Machine-learning estimates, not calculations

formula & space group & case & functional & remark & result \\
\hline
AlN & - & vacancy–Sn complex (V_{N}–Sn_{Al}) & ML-predicted HSE06 hybrid DFT & shallow levels aren't counted & transition level above valence band (-2/-3) 5.38 eV \\
bixbyite In2O3 & Ia-3 & Be on In's site next to Mg on In's site & ML-HSE06 hybrid DFT & shallow levels aren't counted & transition level above valence band (+2/+1) 0.27 eV \\
hexagonal La2O3 & P-3m1 & Ga on O's site next to Sn on La's site & ML-estimated HSE06 hybrid DFT & shallow levels aren't counted & transition level above valence band (+6/+4) 1.77 eV \\
GaN & - & Cu–Cd complex (Cu_{Ga}–Cd_{Ga}) & estimated HSE06 hybrid DFT & shallow levels aren't counted & transition level above valence band (-1/-2) 1.17 eV \\